Output of a DFT surrogate for real and hypothetical materials (not first-principles results)

La$_{4}$N$_{2}$Te$_{3}$ in C2/c, no. 15 by ML-HSE06 hybrid DFT => predicted E$_{g}$ 1.9 eV
Rb$_{2}$SrB$_{3}$CN$_{2}$ in P1, no. 1 by ML-HSE06 hybrid DFT => predicted E$_{g}$ 0.0 eV
RbGaSiO$_{4}$ in Cc, no. 9 by ML-HSE06 hybrid DFT => predicted E$_{g}$ 5.8 eV
C$_{4}$H$_{4}$CdCl$_{2}$N$_{6}$ in C2/c, no. 15 by ML-HSE06 hybrid DFT => predicted E$_{g}$ 5.1 eV
SrAg$_{2}$(CO$_{3}$)$_{2}$ in P$\bar{3}$, no. 147 by ML-HSE06 hybrid DFT => predicted E$_{g}$ 3.8 eV
LaMn$_{2}$SiN in Cmcm, no. 63 by ML-HSEsol => predicted E$_{g}$ 0.0 eV
PmZr$_{3}$I$_{9}$Cl$_{3}$ in P2$_{1}$, no. 4 by ML-HSE06 hybrid DFT (remark: 4f levels left out) => predicted E$_{g}$ 1.0 eV
KTaC$_{2}$PdH$_{9}$ in P2$_{1}$/c, no. 14 by ML-GW (G0W0 from r2SCAN) => predicted E$_{g}$ 2.7 eV
Cs2CaCd2Se4 in C2/m by ML-HSE06 hybrid DFT => predicted E$_{g}$ 2.5 eV
Li$_{2}$SrNiO$_{3}$ in R3m, no. 160 by ML-HSE06 hybrid DFT => predicted E$_{g}$ 4.0 eV
In$_{17}$Ga$_{4}$Sn$_{9}$Pd$_{7}$ in Pmc2$_{1}$, no. 26 by ML-HSE06 hybrid DFT => predicted E$_{g}$ 0.0 eV
Ca2La5O9Br in Pnn2 by ML-HSE06 hybrid DFT => predicted E$_{g}$ 4.6 eV
SrCu$_{3}$Sn$_{3}$HgTe$_{8}$ in I4/mcm, no. 140 by ML-G0W0 with spin-orbit coupling => predicted E$_{g}$ 0.3 eV
Ag$_{2}$TlP$_{2}$ in Cmcm, no. 63 by ML-HSE06 hybrid DFT => predicted E$_{g}$ 0.0 eV
Hf16Si7GeO48 in C2/c by ML-HSE06 hybrid DFT => predicted E$_{g}$ 6.3 eV
K4NaTi3O8 in R-3m by ML-HSE06 hybrid DFT => predicted E$_{g}$ 0.0 eV
Mg$_{2}$MnO$_{3}$ in Immm, no. 71 by ML-HSE06 hybrid DFT => predicted E$_{g}$ 3.9 eV
InGaSe$_{3}$S$_{2}$ in P1, no. 1 by ML-HSE06 hybrid DFT => predicted E$_{g}$ 2.3 eV
Ni$_{3}$PtRh$_{4}$Se$_{16}$ in P2/m, no. 10 by ML-HSE06 hybrid DFT => predicted E$_{g}$ 0.0 eV
Sr$_{16}$MoSi$_{7}$O$_{32}$ in P1, no. 1 by ML-HSE06 hybrid DFT => predicted E$_{g}$ 2.9 eV
Fe$_{3}$Ni$_{2}$Zn$_{2}$ in C2/m, no. 12 by ML-HSE06 hybrid DFT => predicted E$_{g}$ 0.0 eV
Ca$_{2}$Al$_{6}$Ga$_{5}$Si$_{2}$Pt$_{2}$ in I4mm, no. 107 by ML-HSE06 hybrid DFT => predicted E$_{g}$ 0.0 eV
Y$_{6}$RhPd$_{2}$ in P2$_{1}$/c, no. 14 by ML-HSE06 hybrid DFT => predicted E$_{g}$ 0.0 eV
Sr$_{4}$LaHf$_{5}$O$_{15}$ in C2/m, no. 12 by ML-HSE06 hybrid DFT => predicted E$_{g}$ 0.0 eV